TaCe₂NaO₆ (P2₁/c), (010)-oriented surface
functional: ML-r²SCAN
valence band maximum below the vacuum level: 2.89 eV

β-AlGa₀.₇₅In₀.₂₅O₃/β-AlGaO₃ heterojunction on β-Ga₂O₃(001)
functional: an ML model of a dielectric-dependent hybrid + SOC
remark: this method failed a lab check
barrier height for holes going from β-AlIn₀.₂₅Ga₀.₇₅O₃ to β-AlGaO₃: -0.03 eV

Hf₃Ba₄O₁₀ (I4/mmm), Al-on-Hf substitution
functional: ML-r²SCAN with HSE06 band edges
remark: further charges may be stable
(0/-1) charge transition level above the VBM: 1.06 eV

crystalline NbTc on top of a-HfO₂
functional: ML-r²SCAN
remark: a learned potential made the glass
work of separation W_sep without relaxation: 2.81 J/m^2

Mg₂Si (111) [Fm3̄m]/TlF (100) [Pbcm] interface
functional: ML-r²SCAN+rVV10
remark: this method failed a lab check
work of separation (WoS): 0.42 J/m^2

non-crystalline Si₃₀.₉B₉.₈O₂₄.₉N₃₄.₄
functional: ML-r²SCAN with HSE06's shift
remark: a learned potential made the glass; this method failed a lab check
predicted Tauc bandgap E_g: 4.88 eV

LiVF₅·H₂O (C2)
functional: ML-r²SCAN+U
formation energy from the elements: -2.54 eV atom⁻¹

magnesium in cobalt at 600 K
functional: ML-r²SCAN
free energy of grain boundary segregation: -0.53 eV

PtO₂ (Pca2₁), (110)-oriented surface, from the bulk band edges
functional: ML-r²SCAN+U
valence band maximum below the vacuum level: 7.49 eV

ZrMo2 on AlGaN2(10-10)
functional: ML-r²SCAN
interface energy E_int: 0.49 J/m^2

Ba₂LaC₂O₆F₃ (Pbcn), missing O atom
functional: ML-HSE06
remark: further charges may be stable
(0/-1) charge transition level above the VBM: 6.19 eV

B₂SO₆ (Ibam), F-on-O substitution
functional: ML-HSE06
remark: further charges may be stable
(+1/0) charge transition level above the VBM: 3.88 eV

P-3m1 MgO2H2(0001) on P-43m Cu3NbS4(110), fit 2
functional: ML-r²SCAN+rVV10 with HSE06 band edges
barrier height for holes going from MgO₂H₂ to Cu₃NbS₄: -1.99 eV

RuICl₂ (Cmcm), (011)-oriented surface
functional: ML-r²SCAN+rVV10
work function φ: 5.83 eV

FeSc₁₂La₇Si₁₆ (Pnma)
functional: ML-r²SCAN
K_0: 83 GPa

TiO₂ (100) [P4₂/mnm] with a RbIO₃ (112̄0) [R3m] overlayer
functional: ML-r²SCAN+rVV10 with HSE06 band edges
barrier height for holes going from RbIO₃ to TiO₂: -0.14 eV

strontium in ruthenium at 900 K
functional: ML-r²SCAN
free energy of grain boundary segregation: -1.63 eV

ZnCsSb (Cm), 300 K
functional: ML-r²SCAN+rVV10
lattice thermal conductivity without isotope scattering: 1.13 W m⁻¹ K⁻¹

Ca₃Tl₂S₆O₁₈ (R3̄c)
functional: ML-r²SCAN+U and HSE06
high-frequency dielectric constant: 2.76

ZnBeP₂ (Pca2₁), (001)-oriented surface, from the bulk band edges
functional: ML-HSE06
valence band maximum below the vacuum level: 5.13 eV

Zn₃Rb₄As₂S₂ (Pccm)
functional: ML-HSE06+D3
formation energy from the elements: -0.83 eV atom⁻¹

In (101)–single-layer MoSSe (S side down) interface
functional: ML-r²SCAN+rVV10
ideal work of separation (unrelaxed): 0.49 J/m^2

C10H10N2O (P-1)
functional: ML-r²SCAN+rVV10
electron effective mass: 5.2 m_0

Pm-3m RuAl(110) on F-43m TiPtGe(110)
functional: ML-r²SCAN+rVV10 with HSE06 band edges
remark: this method failed a lab check
Schottky barrier Φ_n: 0.96 eV